The (010) surface of Y3Sb2Te [Immm] was studied in ML-r²SCAN+rVV10, where its surface energy γ equals 0.69 J/m2.
The (C_H + H_C) defect complex in C10H4S4 [C2221, no. 20] (charge: 0) was studied in ML-r²SCAN+rVV10, where its antisite pair formation energy (nearby sites) equals 0.66 eV.
Within ML-HSE06, In2AlBAs4 [I-4, no. 82] is found to have a predicted band-gap energy of 1.39 eV.
Ti8ZnCrSb3C3 [I4/m] was studied in ML-r2SCAN, where its plasma frequency ω_p equals 2.09 eV.